Estimated by a model fitted to DFT

{"formula": "zinc-blende ZnS", "sg": "F-43m", "case": "substitutional O impurity at the S site paired with a substitutional N impurity at the S site", "xc": "ML-HSE06", "binding energy (neutral pair from neutral constituents, energy cost of separating the pair) [eV]": 0.43}
{"formula": "h-boron nitride", "sg": "P63/mmc", "case": "interstitial O paired with a substitutional Sc impurity at the B site", "xc": "ML-estimated HSE06", "binding energy ((Sc_B-O_i)⁻ formed from Sc_B⁰ + O_i⁻, energy cost of separating the pair) [eV]": 1.96}
{"formula": "sinoite (disilicon dinitride oxide)", "case": "substitutional P impurity at the Si site paired with a substitutional Fe impurity at the Si site", "xc": "ML-predicted HSE06", "binding energy ((Fe_Si-P_Si)³⁻ formed from Fe_Si²⁻ + P_Si⁻, energy cost of separating the pair) [eV]": -0.41}
{"formula": "hafnium oxide", "sg": "Pca21", "case": "interstitial Li paired with a substitutional F impurity at the O site", "xc": "estimated HSE06", "binding energy (neutral pair from neutral constituents, energy cost of separating the pair) [eV]": 0.84}
{"formula": "3C-silicon carbide", "sg": "F-43m", "case": "substitutional Na impurity at the Si site paired with a substitutional Ag impurity at the Si site", "xc": "estimated HSE06", "binding energy ((Ag_Si-Na_Si)³⁻ formed from Ag_Si⁻ + Na_Si²⁻, energy cost of separating the pair) [eV]": -0.21}
{"formula": "cubic yttrium oxide", "sg": "Ia-3", "case": "interstitial Fe paired with a substitutional Mg impurity at the Y site", "xc": "ML-estimated HSE06", "binding energy ((Mg_Y-Fe_i)⁻ formed from Mg_Y⁻ + Fe_i⁰, energy cost of separating the pair) [eV]": 0.35}
{"formula": "zircon-type hafnium silicate", "case": "interstitial K paired with a substitutional Y impurity at the Si site", "xc": "surrogate HSE06", "binding energy ((Y_Si-K_i)²⁻ formed from Y_Si⁻ + K_i⁻, energy cost of separating the pair) [eV]": 0.12}
{"formula": "alpha-quartz SiO2", "sg": "P3221", "case": "P on Si's site next to interstitial Be", "xc": "ML-predicted HSE06", "binding energy ((P_Si-Be_i)⁺ formed from P_Si⁺ + Be_i⁰, energy cost of separating the pair) [eV]": 2.22}
{"formula": "wurtzite ZnO", "sg": "P63mc", "case": "Cl on O's site next to Y on Zn's site", "xc": "ML-HSE06", "binding energy (Fermi energy at the valence band edge, energy cost of separating the pair) [eV]": -0.66}
{"formula": "2H-tungsten diselenide", "case": "substitutional Ta impurity at the W site paired with a substitutional La impurity at the W site", "xc": "ML-HSE06", "binding energy ((La_W-Ta_W)³⁻ formed from La_W²⁻ + Ta_W⁻, energy cost of separating the pair) [eV]": -0.76}
{"formula": "α-Al2O3", "sg": "R-3c", "case": "Zr on Al's site next to interstitial Fe", "xc": "ML-estimated HSE06", "binding energy (neutral pair from neutral constituents, energy cost of separating the pair) [eV]": 1.01}
{"formula": "alpha-germanium", "case": "Te substitutional paired with a Pt substitutional", "xc": "estimated HSE06", "binding energy (Fermi energy at the valence band edge, energy cost of separating the pair) [eV]": 0.55}
{"formula": "diamond cubic Si", "sg": "Fd-3m", "case": "Sc on Si's site next to interstitial Co", "xc": "estimated HSE06", "binding energy ((Sc_Si-Co_i)⁺ formed from Sc_Si⁰ + Co_i⁺, energy cost of separating the pair) [eV]": 0.66}
{"formula": "monoclinic zirconia", "sg": "P21/c", "case": "substitutional Re impurity at the Zr site paired with a substitutional F impurity at the O site", "xc": "ML-HSE06", "binding energy (Fermi energy at the conduction band edge, energy cost of separating the pair) [eV]": 0.41}
{"formula": "wurtzite gallium nitride", "case": "interstitial N paired with interstitial Ga", "xc": "ML-estimated HSE06", "binding energy (neutral pair from neutral constituents, energy cost of separating the pair) [eV]": 3.03}
{"formula": "wurtzite aluminum nitride", "sg": "P63mc", "case": "substitutional Ta impurity at the Al site paired with a substitutional Ag impurity at the Al site", "xc": "ML-predicted HSE06", "binding energy ((Ag_Al-Ta_Al)⁰ formed from Ag_Al²⁻ + Ta_Al²⁺, energy cost of separating the pair) [eV]": 2.19}
{"formula": "zinc-blende aluminum arsenide", "sg": "F-43m", "case": "substitutional Lu impurity at the Al site paired with a substitutional La impurity at the Al site", "xc": "estimated HSE06", "binding energy (neutral pair from neutral constituents, energy cost of separating the pair) [eV]": -0.03}
{"formula": "diamond (carbon)", "case": "Te substitutional paired with an Al substitutional", "xc": "ML-estimated HSE06", "binding energy ((Al_C-Te_C)⁺ formed from Al_C⁻ + Te_C²⁺, energy cost of separating the pair) [eV]": 2.43}
{"formula": "bixbyite indium oxide", "case": "In-site vacancy paired with a substitutional La impurity at the In site", "xc": "ML-HSE06", "binding energy (Fermi level at the host's own trapped hole's level, energy cost of separating the pair) [eV]": 0.69}
{"formula": "HZO", "sg": "Pc", "case": "substitutional N impurity at the O site paired with a substitutional Cu impurity at the Zr site, ordered mixed crystal", "xc": "ML-HSE06", "binding energy ((Cu_Zr-N_O)²⁻ formed from Cu_Zr²⁻ + N_O⁰, energy cost of separating the pair) [eV]": 0.85}
{"formula": "β-silicon nitride", "case": "substitutional Zr impurity at the Si site paired with a substitutional Ge impurity at the Si site", "xc": "ML-estimated HSE06", "binding energy (Fermi energy at mid-gap, energy cost of separating the pair) [eV]": -0.05}
{"formula": "hexagonal lanthanum oxide", "case": "substitutional In impurity at the La site paired with a substitutional Ge impurity at the La site", "xc": "surrogate HSE06", "binding energy ((Ge_La-In_La)³⁻ formed from Ge_La³⁻ + In_La⁰, energy cost of separating the pair) [eV]": 0.26}
{"formula": "molybdenite (molybdenum disulfide)", "sg": "P63/mmc", "case": "interstitial Cu paired with a substitutional Ta impurity at the Mo site", "xc": "estimated HSE06", "binding energy ((Ta_Mo-Cu_i)⁰ formed from Ta_Mo⁻ + Cu_i⁺, energy cost of separating the pair) [eV]": 0.51}